These calculated values have been blurred a little, so none is exact

{"formula": "rutile TiO2", "case": "first-neighbour pair formed by the O monovacancy and the V_Ti defect", "xc": "approximate HSE06", "remark": "sensitive to the host's soft mode; the host may rearrange around v_O–v_Ti(0); the host may rearrange around v_Ti(0)", "binding energy of the neutral pair [eV]": 4.32}
{"formula": "In0.5Ga0.5As, with In and Ga in alternate (001) planes (the real alloy is mostly random)", "case": "complex of substitutional Zn on the Ga sublattice and the In vacancy", "xc": "approximate HSE06", "remark": "Zn_Ga–v_In(0) can rearrange into a lower defect; the host may rearrange around Zn_Ga–v_In(0); v_In can rearrange into a lower defect", "binding energy for E_F pinned at the valence band's top [eV]": 1}
{"formula": "cubic GaAs", "case": "complex of a zinc atom occupying a gallium site and a lithium atom at an interstitial site", "xc": "approximate HSE06", "pair binding energy for a Fermi level at mid-gap [eV]": 0.49}
{"formula": "α-Al2O3", "case": "complex of Zr substituting for Al and Zr in place of one Al atom", "xc": "approximate HSE06", "binding energy associated with Zr_Al(+1) + Zr_Al(+1) → Zr_Al–Zr_Al(+2) [eV]": -0.1}